# Learned estimates of DFT results for real and hypothetical materials (not first-principles results)

1. NbAl15SnPt9 (space group P63/mmc): ML-r2SCAN average linear thermal expansivity at T = 300 K 8.4 10⁻⁶/K
2. Mg2CdTe3 (space group Cc), indium replacing magnesium (In(Mg)), in the growth that favours it most: ML-r2SCAN+rVV10 with HSE06 band edges (remark: further charges may be stable) formation energy for E_F in the middle of the band gap 0.19 eV
3. AuGeTe (space group P3m1): ML-r2SCAN bulk resistivity at room temperature 18.6 μΩ cm
4. HfMgGeAu2S6 (space group I-42m): ML-r2SCAN hole effective mass 1.14 m_e
5. amorphous Te0.88Ba0.12Ox: ML-r2SCAN+rVV10 (remark: a learned potential made the glass) density ρ 5.54 g/cc
6. amorphous Zr69Ba20La11 oxynitride with 37% N: ML-r2SCAN with HSE06's shift (remark: a learned potential made the glass; this method failed a lab check) predicted Tauc optical gap 3.22 eV
7. VMn2In3 (space group P-3m1), (10-14) surface plane: ML-r2SCAN vacuum work function 4.21 eV
8. Mo4Sb2O11 (space group P-1): ML-r2SCAN+U heat of formation -1.83 eV per atom
9. Na2NdGdTe4 (space group P-1), at 300 K: ML-r2SCAN+rVV10 lattice thermal conductivity without isotope scattering 1.67 W/(m K)
10. ordered ZnTe0.75Se0.25 (space group P-43m), (111) surface plane: ML-r2SCAN surface energy per unit area 0.49 J m⁻²
11. NiO (100) [Fm-3m]/AgCd2GaS4 (100) [Pmn2_1] interface: ML-r2SCAN+rVV10 (remark: this method failed a lab check) ideal work of separation 0.66 J m⁻²
12. MoRh2Cu (space group C2/m), Rh migration by the interstitial mechanism, path: the easiest: ML-r2SCAN on a learned potential's paths activation barrier for hopping 0.54 eV
13. Ca2RhMoO6 (space group P2_1/c): ML-HSE06 predicted band-gap energy 1.17 eV
14. GaAlP2 (space group R3m), Mg on Al's site: ML-HSE06 (remark: further charges may be stable) transition level ε(-1/0) measured from the VBM 0.05 eV
15. NaBaN2 (space group P4/mmm), neutral N vacancy, N-rich: ML-r2SCAN defect formation energy 0.84 eV
16. Ti6PdSb2 (space group P-62m), (10-10) surface plane: ML-RPBE CO adsorption energy using the revised PBE functional of Hammer, Hansen and Nørskov -2.74 eV
17. Rb3SnBi3Te4S4 (space group R-3m): ML-r2SCAN+rVV10 CBM effective mass 0.265 m_e
18. Ca2BaTe4O10Cl2 (space group P-1): ML-r2SCAN+U (remark: without LO-TO splitting) highest optical phonon frequency at Γ 795 cm^-1
19. double-layer TaPd2Te3: ML-r2SCAN+rVV10 (remark: this method failed a lab check) W_sep 0.367 J m⁻²
20. Cs3FeSe3 (space group P-31m), selenium vacancy defect (Vac(Se)): ML-r2SCAN with HSE06 band edges (remark: further charges may be stable) transition level ε(-1/0) measured from the VBM 2.17 eV
21. amorphous silicon scandium titanium oxynitride (Si0.55Sc0.39Ti0.06O1.14N0.443): an ML model of a learned potential density ρ 3.10 g/cc
22. KTa0.75Nb0.25O3/LaSc0.25Lu0.75O3 on KNbO3(001): an ML model of a dielectric-dependent hybrid+SOC (remark: this method failed a lab check) valence band offset of KTa0.75Nb0.25O3 with respect to LaSc0.25Lu0.75O3 -0.47 eV
23. MgF2 (100) [P4_2/mnm]/Nb5Se4 (110) [I4/m] interface: ML-r2SCAN+rVV10 (remark: this method failed a lab check) ideal work of separation 0.47 J m⁻²
24. BaNb2O6 (space group Cm), (010) surface, from the bulk band edges: ML-r2SCAN ionisation energy 6.13 eV
25. ZrZn2 on InGaP2(110): ML-r2SCAN interfacial energy -0.01 J m⁻²
26. Ba3AuSn3 (space group C2/m), (20-1) surface plane: ML-r2SCAN surface energy per unit area 0.36 J m⁻²
27. HfN (100) [Fm-3m]/BaTe (100) [Fm-3m] interface: ML-r2SCAN+rVV10 (remark: this method failed a lab check) ideal work of separation 0.76 J m⁻²
28. ZnGa2Te2S2 (space group P1), (1-12) surface plane: ML-r2SCAN ionisation energy 5.81 eV
29. Ba3V2O8 (0001) [R-3m]/GaN (100) [F-43m] interface, coincidence cell 2: ML-r2SCAN+rVV10 (remark: this method failed a lab check) ideal work of separation 1.40 J m⁻²
30. amorphous zirconium hafnium lanthanum oxynitride (Zr0.39Hf0.37La0.24O0.979N0.6): ML-r2SCAN with HSE06's shift (remark: a learned potential made the glass; this method failed a lab check) predicted Tauc optical gap 3.31 eV
31. Sc2IrGe (space group P2_1/m): ML-r2SCAN plasma frequency 3.29 eV
32. NaYGaSbO6 (space group Pc): ML-r2SCAN+rVV10 bulk elastic modulus 178 GPa